Estimated by a model fitted to DFT

A substitutional magnesium impurity at the silicon site neighboring the chromium interstitial in 4H-CSi (space group P6$_{3}$mc, No. 186) was studied in estimated HSE06 (remark: shallow levels aren't counted), where its (0/−1) charge transition level above the VBM equals 2.06 eV.

Within estimated HSE06, Nb on In's site next to interstitial C in zinc-blende InP (space group F-43m) (remark: shallow levels aren't counted) is found to have a (+1/0) charge transition level above the VBM of 0.87 eV.

A substitutional arsenic impurity at the oxygen site neighboring a substitutional carbon impurity at the oxygen site in sapphire (Al$_{2}$O$_{3}$) was studied in ML-estimated HSE06 (remark: shallow levels aren't counted), where its (−1/−2) charge transition level above the VBM equals 5.57 eV.

Within ML-estimated HSE06, substitutional tellurium neighboring the lithium interstitial in c-Si (remark: shallow levels aren't counted) is found to have a (+3/+2) charge transition level above the VBM of 0.23 eV.

Within estimated HSE06, a substitutional germanium impurity at the aluminum site neighboring the beryllium interstitial in wurtzite AlN (remark: shallow levels aren't counted) is found to have a (+3/+1) charge transition level above the VBM of 2.84 eV.

Within ML-predicted HSE06, a substitutional silver impurity at the magnesium site neighboring the manganese interstitial in periclase (MgO) (remark: shallow levels aren't counted) is found to have a (+4/+3) charge transition level above the VBM of 0.39 eV.

Within ML-estimated HSE06, a substitutional carbon impurity at the boron site neighboring the iron interstitial in h-BN (space group P6$_{3}$/mmc, No. 194) (remark: shallow levels aren't counted) is found to have a (+1/0) charge transition level above the VBM of 3.25 eV.

Within ML-HSE06, a substitutional carbon impurity at the oxygen site neighboring the lithium interstitial in polar orthorhombic HfO$_{2}$ (space group Pca2$_{1}$, No. 29) (remark: shallow levels aren't counted) is found to have a (+1/−1) charge transition level above the VBM of 2.91 eV.

A substitutional silicon impurity at the germanium site neighboring a substitutional strontium impurity at the germanium site in hexagonal GeO$_{2}$ was studied in ML-HSE06 (remark: shallow levels aren't counted), where its (+1/0) charge transition level above the VBM equals 1.16 eV.

F on N's site next to interstitial C in wurtzite GaN (space group P63mc) was studied in ML-HSE06 (remark: shallow levels aren't counted), where its (+2/+1) charge transition level above the VBM equals 1.48 eV.

A substitutional fluorine impurity at the oxygen site neighboring a substitutional rhenium impurity at the hafnium site in HfO$_{4}$Si (space group I4$_{1}$/amd, No. 141) was studied in ML-estimated HSE06 (remark: shallow levels aren't counted), where its (+2/+1) charge transition level above the VBM equals 3.5 eV.

Within ML-HSE06, a substitutional nitrogen impurity at the oxygen site neighboring a zirconium vacancy in HfO$_{4}$Zr (space group Pc, No. 7) (modeled as an ordered alloy) (remark: shallow levels aren't counted) is found to have a (+1/0) charge transition level above the VBM of 2.3 eV.